formula	space group	functional	result
CaSn4Te5	C2/m	ML-r2SCANh	estimated band gap with spin-orbit coupling 0.70 eV
InLuDyEuO6	P21	ML-r2SCAN+U shifted to the HSE06 gap	onset of direct absorption at 1 per μm 3.35 eV
MoC4O4F6	P-1	ML-r2SCAN+U+rVV10	isochoric specific heat at 298 K 0.702 J/(g K)
Mg5Sb3Cl	P63/mcm	ML-HSE06	estimated least direct gap 1.18 eV